Estimated by a model fitted to DFT

a film of nickel arsenide (10-11) on Ta3S2(010) was studied in estimated r²SCAN+rVV10, where its interfacial work of separation equals 0.93 J m⁻².
Within estimated r²SCAN+rVV10, F-43m LiZnP(110) on P63/mmc TlInS2(10-12) is found to have an interfacial work of separation of 0.78 J m⁻².
a film of NbRu(101) on Ti5Si4(001) was studied in estimated r²SCAN+rVV10, where its interfacial work of separation equals 4.3 J m⁻².
a zirconium(0001)/tantalum carbide (110) stack was studied in estimated r²SCAN+rVV10 (remark: this method has passed no lab check, and failed one on pairs that react), where its interfacial work of separation equals 5.36 J m⁻².
a film of SrSn(111) on scandium monogermanide (111) was studied in estimated r²SCAN+rVV10, where its interfacial work of separation equals 1.22 J m⁻².
P-6m2 WC(11-20) on I-42d ZnSnSb2(110) was studied in estimated r²SCAN+rVV10 (remark: this method failed a lab check: work of separation), where its interfacial work of separation equals 2.04 J m⁻².
a film of NbAu2(10-10) on Pd3B(110) was studied in estimated r²SCAN+rVV10, where its interfacial work of separation equals 4.24 J m⁻².
Within estimated r²SCAN+rVV10, a film of nickel disilicide (110) on hexagonal lanthanum(0001) is found to have an interfacial work of separation of 2.75 J m⁻².
a film of tantalum diarsenide (20-1) on Ti5Se4(110) was studied in estimated r²SCAN+rVV10, where its interfacial work of separation equals 1.67 J m⁻².
Within estimated r²SCAN+rVV10, a film of LaMg3(110) on lithium(110) is found to have an interfacial work of separation of 1.28 J m⁻².
a film of titanium carbide (100) on lanthanum monoselenide (100) was studied in estimated r²SCAN+rVV10, where its interfacial work of separation equals 1.48 J m⁻².
Within estimated r²SCAN+rVV10, a film of iron monoboride (110) on CaAg(010) is found to have an interfacial work of separation of 1.84 J m⁻².
a film of rubidium hydride (110) on Th2N2Te(103) was studied in estimated r²SCAN+rVV10, where its interfacial work of separation equals 0.64 J m⁻².
a film of chromium(100) on InGaP2(100) [zincblende (110)] was studied in estimated r²SCAN+rVV10 (remark: this method failed a lab check: work of separation), where its interfacial work of separation equals 2.46 J m⁻².
Within estimated r²SCAN+rVV10, a film of NaScO2(10-14) on hexagonal molybdenum ditelluride (0001) is found to have an interfacial work of separation of 0.38 J m⁻².
Within estimated r²SCAN+rVV10, a film of TiRu(100) on holmium arsenide (100) is found to have an interfacial work of separation of 2.6 J m⁻².